ML estimates (not first-principles results).

trigonal CdSr₂Zr₂B₇ (No. 164) | ML-r²SCAN | predicted band gap: 0.00 eV
monoclinic V₇SnB₆W₈ (No. 11) | ML-r²SCAN | predicted band gap: 0.00 eV